Surrogate-model predictions

ML-DFT-r2SCAN run on Ca₂ZnPtGa₄ in Amm2 finished: G-modulus = 40.3 GPa